ML-DFT (r2SCAN) predicts that Rb$_3$La(OH)$_6$ (R$\bar{3}$c) has an electron effective mass along [001] of 0.50 m_0. ML-DFT (r2SCAN) gives Ti$_2$Ni$_2$InAs (I$\bar{4}$2d) an electron effective mass along [001] of 1.19 m_0. ML-r2SCAN+rVV10 gives MgSe (P4/nmm) an electron effective mass along [001] of 0.282 m_0. ML-r2SCAN+rVV10 gives NaZr$_3$Ti$_3$SbSe$_{14}$ (P$\bar{3}$m1) an electron effective mass along [001] of 13.0 m_0. ML-r2SCAN+rVV10 predicts that BaSn$_2$S$_3$ (P2$_1$/m) has an electron effective mass along [001] of 0.88 m_0. ML-DFT (r2SCAN) predicts that AgAlO$_2$ (C2) has an electron effective mass along [001] of 0.43 m_0. ML-DFT (r2SCAN) predicts that LaSnTaO$_6$ (P$\bar{3}$1c) has an electron effective mass along [001] of 2.44 m_0. ML-r2SCAN+rVV10 gives In$_2$SnTe (I$\bar{4}$2d) an electron effective mass along [001] of 0.049 m_0.